# Approximate values from a learned model for materials that may not exist

compound & symmetry & system & method & remark & result \\
\hline
Al0.61Ta0.26Sc0.13O1.76 glass & - & - & an ML model of a learned potential & - & density 4.7 g/cm³ \\
fcc gallium & - & isolated Ni solute atom & ML-r²SCAN & - & heat of solution from its element -0.3 eV \\
RbNaCdO2 & C2/m & - & ML-r²SCAN & - & energy of formation -1.3 eV/atom \\
Fm-3m LaTe(100) on R-3m Ba3Nb2O8(01-15), fit 4 & - & - & ML-r²SCAN+rVV10 with HSE06 band edges & this method failed a lab check & electron barrier 0.8 eV \\
Y4Ru2Al & Cc & - & ML-r²SCAN & - & plasma frequency 1.6 eV \\
MgS0.375Se0.625/In0.5625Al0.4375As on InP(001) & - & - & ML-HSE06+SOC & this method failed a lab check & hole barrier from the first layer into the second -1.8 eV \\
Sc6O2N & R-3 & - & ML-r²SCAN+U & - & mean linear thermal expansion at 300 K 9 ppm/K \\
K4Sr3Bi(CO3)4SF3 & Pmm2 & - & ML-r²SCAN+D4 & - & predicted band gap 1.5 eV \\